Estimates for ideal, clean interfaces

* PdTe₂(0001) [P-3m1]/BeTe(111)A [F-43m]: ML-r2SCAN+rVV10 (remark: this method failed a lab check: work of separation) work of separation 0.61 J/m^2
* BP(110) [F-43m]/HfSe₃(001) [P2₁/m]: ML-r2SCAN+rVV10 work of separation 0.24 J/m^2
* Fm-3m YP(100) on Pm-3m LaPb3(100): ML-r2SCAN+rVV10 work of separation 1.01 J/m^2
* Cd(0001) [P6₃/mmc]/Hf(10-11) [P6₃/mmc]: ML-r2SCAN+rVV10 work of separation 2.5 J/m^2